TiSi on amorphous HfSiO4 | ML-r2SCAN (remark: a learned potential made the glass; this method failed a lab check) | Φ_m,eff 4.0 eV
Sr3Hf on amorphous ZrO2 with 4.5 O/nm² between them | ML-r2SCAN (remark: a learned potential made the glass; this method failed a lab check) | Φ_m,eff 3.5 eV
amorphous HfO2–Sb3Sc interface | ML-r2SCAN (remark: a learned potential made the glass; this method failed a lab check) | Φ_m,eff 3.7 eV
Al3Hf on amorphous Al2O3 with 7 O/nm² between them | ML-r2SCAN (remark: a learned potential made the glass; this method failed a lab check) | Φ_m,eff 3.5 eV
amorphous HfSiO4–largely disordered CdZr interface | ML-r2SCAN (remark: a learned potential made the glass; this method failed a lab check) | Φ_m,eff 3.9 eV
amorphous ZrO2–OsRu interface, interfacial oxygen 7 nm⁻² | ML-r2SCAN (remark: a learned potential made the glass; this method failed a lab check) | Φ_m,eff 5.4 eV
amorphous ZrO2–Ba3Pt interface | ML-r2SCAN (remark: a learned potential made the glass; this method failed a lab check) | Φ_m,eff 3.5 eV
amorphous Al2O3–Be3Si interface | ML-r2SCAN (remark: a learned potential made the glass; this method failed a lab check) | Φ_m,eff 3.6 eV
amorphous SiO2–BeHf interface | ML-r2SCAN (remark: a learned potential made the glass; this method failed a lab check) | Φ_m,eff 3.7 eV
amorphous ZrO2–largely disordered BaTi interface, interfacial oxygen 2 nm⁻² | ML-r2SCAN (remark: a learned potential made the glass; this method failed a lab check) | Φ_m,eff 3.4 eV
amorphous HfO2–Nb3N interface, interfacial oxygen 4.5 nm⁻² | ML-r2SCAN (remark: a learned potential made the glass; this method failed a lab check) | Φ_m,eff 4.3 eV
amorphous Al2O3–crystalline HfWN2 interface | ML-r2SCAN (remark: a learned potential made the glass; this method failed a lab check) | Φ_m,eff 4.7 eV
amorphous HfO2–Ba3Au interface | ML-r2SCAN (remark: a learned potential made the glass; this method failed a lab check) | Φ_m,eff 3.2 eV
Bi3Nb on amorphous Al2O3 with 7 O/nm² between them | ML-r2SCAN (remark: a learned potential made the glass; this method failed a lab check) | Φ_m,eff 5.0 eV
amorphous HfO2–PdV interface | ML-r2SCAN (remark: a learned potential made the glass; this method failed a lab check) | Φ_m,eff 4.1 eV
amorphous SiO2–MoV interface | ML-r2SCAN (remark: a learned potential made the glass; this method failed a lab check) | Φ_m,eff 4.0 eV
amorphous ZrO2–V3Cr interface | ML-r2SCAN (remark: a learned potential made the glass; this method failed a lab check) | Φ_m,eff 3.9 eV
TaN on amorphous HfSiO4 with 4.5 O/nm² between them | ML-r2SCAN (remark: a learned potential made the glass; this method failed a lab check) | Φ_m,eff 5.1 eV
amorphous ZrO2–crystalline RuTaN2 interface | ML-r2SCAN (remark: a learned potential made the glass; this method failed a lab check) | Φ_m,eff 4.0 eV
amorphous Al2O3–FeSr interface | ML-r2SCAN (remark: a learned potential made the glass; this method failed a lab check) | Φ_m,eff 3.3 eV
amorphous HfO2–crystalline W3YN4 interface, interfacial oxygen 7 nm⁻² | ML-r2SCAN (remark: a learned potential made the glass; this method failed a lab check) | Φ_m,eff 4.5 eV
amorphous HfO2–PdCr interface | ML-r2SCAN (remark: a learned potential made the glass; this method failed a lab check) | Φ_m,eff 4.3 eV
amorphous ZrO2–Au3Ta interface | ML-r2SCAN (remark: a learned potential made the glass; this method failed a lab check) | Φ_m,eff 4.4 eV
Zn3Hf on amorphous ZrO2 | ML-r2SCAN (remark: a learned potential made the glass; this method failed a lab check) | Φ_m,eff 3.8 eV
amorphous HfO2–AlW interface | ML-r2SCAN (remark: a learned potential made the glass; this method failed a lab check) | Φ_m,eff 3.6 eV
amorphous HfO2–InMg interface | ML-r2SCAN (remark: a learned potential made the glass; this method failed a lab check) | Φ_m,eff 3.3 eV
Ni3Au on amorphous HfSiO4 | ML-r2SCAN (remark: a learned potential made the glass; this method failed a lab check) | Φ_m,eff 4.7 eV
amorphous Al2O3–W3V interface | ML-r2SCAN (remark: a learned potential made the glass; this method failed a lab check) | Φ_m,eff 4.0 eV
amorphous HfO2–Bi3Tl interface, interfacial oxygen 4.5 nm⁻² | ML-r2SCAN (remark: a learned potential made the glass; this method failed a lab check) | Φ_m,eff 4.9 eV
amorphous HfO2–Cr3Y interface | ML-r2SCAN (remark: a learned potential made the glass; this method failed a lab check) | Φ_m,eff 3.4 eV
Hf3Zr on amorphous Al2O3 | ML-r2SCAN (remark: a learned potential made the glass; this method failed a lab check) | Φ_m,eff 3.7 eV
crystalline Au3Ta on amorphous ZrO2 | ML-r2SCAN (remark: a learned potential made the glass; this method failed a lab check) | Φ_m,eff 4.2 eV